Machine-learning estimates, not calculations

Q: What does surrogate HSE give for interstitial carbon neighboring a silver-on-zirconium substitution in monoclinic zirconia in P2_1/c?
A: The binding energy of the complex for Ag_Zr′′′ + C_i^•••• ⇌ (Ag_Zr–C_i)^• (isolated defects minus complex) is 3.84 eV.

Q: What does ML-HSE give for interstitial nickel neighboring an yttrium-on-tin substitution in rutile tin dioxide in P4_2/mnm (remark: shallow levels aren't counted)?
A: The E_CBM - E(+/0) is 0.42 eV.

Task: estimate the estimated HSE result for an indium monovacancy neighboring a phosphorus-on-indium substitution in c-indium oxide (remark: shallow levels aren't counted).
Answer: E(3+/2+) - E_VBM 0.33 eV

Q: What does surrogate HSE give for a titanium-on-aluminum substitution neighboring a lutetium-on-aluminum substitution in alpha-alumina?
A: The binding energy of the complex for Lu_Al^× + Ti_Al^• ⇌ (Lu_Al–Ti_Al)^• (isolated defects minus complex) is 0.14 eV.

Task: estimate the surrogate HSE result for a native oxygen interstitial neighboring a beryllium-on-gallium substitution in monoclinic gallium oxide (remark: shallow levels aren't counted).
Answer: E(2+/+) - E_VBM 0.53 eV

Task: estimate the ML-predicted HSE result for Ga on Ge's site next to interstitial Cl in diamond-cubic Ge in Fd-3m.
Answer: binding energy of the complex for Fermi energy at the conduction band edge (isolated defects minus complex) 0.57 eV

Task: estimate the ML-predicted HSE result for Pt_i migration in rhombohedral yttrium oxyfluoride (q=+2).
Answer: migration barrier 2.02 eV

Task: estimate the ML-HSE result for interstitial copper neighboring a calcium-on-gallium substitution in hexagonal gallium nitride (remark: shallow levels aren't counted).
Answer: E(+/0) - E_VBM 1.18 eV

Task: estimate the ML-HSE result for a lanthanum-on-zirconium substitution neighboring a germanium-on-zirconium substitution in ordered Hf0.5Zr0.5O2 in Pc (alloy with ordered site occupancy).
Answer: binding energy of the complex for neutral defects (isolated defects minus complex) 0.67 eV

Q: What does estimated HSE give for interstitial manganese neighboring sulfur on a lattice site in cubic diamond (carbon) (remark: shallow levels aren't counted)?
A: The E_CBM - E(2+/+) is 3.82 eV.

Task: estimate the surrogate HSE result for a cobalt-on-carbon substitution neighboring a bismuth-on-carbon substitution in 4H-silicon carbide in P6_3mc (remark: shallow levels aren't counted).
Answer: E(+/0) - E_VBM 1.52 eV

Q: What does ML-predicted r²SCAN give for vacancy-assisted diffusion of substitutional nitrogen on arsenic sites in zinc-blende aluminum arsenide (q=+3)?
A: The migration barrier is 2.21 eV.

Task: estimate the ML-estimated HSE result for Te on O's site next to a vacancy of O in alpha-quartz GeO2 in P3121.
Answer: binding energy of the complex for Te_O^•• + V_O^•• ⇌ (Te_O–V_O)^•••• (isolated defects minus complex) -0.41 eV

Q: What does estimated r²SCAN give for Bi migration by the interstitial mechanism in WS2 in P63/mmc (bulk 2H, charge +3)?
A: The migration barrier is 1.64 eV.

Q: What does estimated HSE give for a potassium-on-tin substitution neighboring an iron-on-tin substitution in tetragonal tin monoxide (remark: shallow levels aren't counted)?
A: The E(0/-) - E_VBM is 0.59 eV.

Q: What does surrogate HSE give for a tellurium monovacancy neighboring a nitrogen-on-tellurium substitution in cubic cadmium telluride?
A: The binding energy of the complex for N_Te′ + V_Te^•• ⇌ (N_Te–V_Te)^• (isolated defects minus complex) is 0.67 eV.

Task: estimate the surrogate HSE result for a cadmium-on-zinc substitution neighboring a carbon-on-oxygen substitution in zincite (zinc oxide).
Answer: binding energy of the complex for Fermi energy at the conduction band edge (isolated defects minus complex) 0.27 eV

Task: estimate the estimated HSE result for Al on Hf's site next to Mn on Hf's site in HfO2 in Pca21 (remark: shallow levels aren't counted).
Answer: E(0/-) - E_VBM 1.52 eV

Task: estimate the ML-estimated HSE result for interstitial vanadium (V, which isn't a vacancy) next to interstitial vanadium (V, which isn't a vacancy) in zinc-blende GaAs in F-43m (remark: shallow levels aren't counted).
Answer: E(+/0) - E_VBM 0.99 eV

Q: What does ML-estimated HSE give for a titanium-on-molybdenum substitution neighboring a hafnium-on-molybdenum substitution in 2H-molybdenum disulfide?
A: The binding energy of the complex for Hf_Mo′ + Ti_Mo^× ⇌ (Hf_Mo–Ti_Mo)′ (isolated defects minus complex) is 0.29 eV.

Task: estimate the ML-predicted HSE result for Sb migration by the interstitial mechanism in BeO in P63mc (wurtzite, charge +1).
Answer: migration barrier 1.34 eV

Task: estimate the ML-estimated HSE result for S on O's site next to Sn on Y's site in cubic Y2O3 in Ia-3 (remark: shallow levels aren't counted).
Answer: E(+/-) - E_VBM 4.02 eV

Task: estimate the ML-estimated HSE result for C on O's site next to W on Al's site in rhombohedral LaAlO3 in R-3c (remark: shallow levels aren't counted).
Answer: E(5+/3+) - E_VBM 1.95 eV

Task: estimate the estimated HSE result for an antimony-on-indium substitution neighboring a phosphorus antisite on the indium site in zinc-blende indium phosphide (remark: shallow levels aren't counted).
Answer: E(2+/+) - E_VBM 0.94 eV

Q: What does ML-estimated HSE give for a phosphorus-on-oxygen substitution neighboring a cadmium-on-silicon substitution in alpha-quartz silica in P3_221?
A: The binding energy of the complex for Cd_Si^• + P_O^•• ⇌ (Cd_Si–P_O)^••• (isolated defects minus complex) is 7.72 eV.

Q: What does surrogate HSE give for an indium-on-silicon substitution neighboring a carbon-on-silicon substitution in zinc-blende Si0.5Ge0.5 (alloy with ordered site occupancy)?
A: The binding energy of the complex for C_Si^× + In_Si′ ⇌ (C_Si–In_Si)′ (isolated defects minus complex) is 0.22 eV.

Q: What does ML-predicted HSE give for a magnesium-on-silicon substitution neighboring a boron-on-hafnium substitution in hafnon (hafnium silicate)?
A: The binding energy of the complex for neutral defects (isolated defects minus complex) is 2.09 eV.

Task: estimate the surrogate HSE result for a zirconium-on-silicon substitution neighboring a carbon-on-silicon substitution in β-silicon nitride (remark: shallow levels aren't counted).
Answer: E(0/-) - E_VBM 3.55 eV

Task: estimate the ML-HSE result for N on S's site next to Sb on Zn's site in zinc-blende ZnS in F-43m.
Answer: binding energy of the complex for N_S′ + Sb_Zn^× ⇌ (N_S–Sb_Zn)′ (isolated defects minus complex) 0.54 eV

Task: estimate the ML-predicted HSE result for interstitial sodium neighboring interstitial carbon in wurtzite aluminum nitride in P6_3mc (remark: shallow levels aren't counted).
Answer: E(2+/+) - E_VBM 1.7 eV

Task: estimate the ML-predicted r²SCAN result for Zr_i migration in zinc-blende boron arsenide (q=+1).
Answer: migration barrier 2.78 eV

Task: estimate the estimated r²SCAN result for Se migration by the vacancy mechanism in CaF2 in Fm-3m (fluorite-type, on F's site, paired with a vacancy of F, charge 0).
Answer: migration barrier 2.15 eV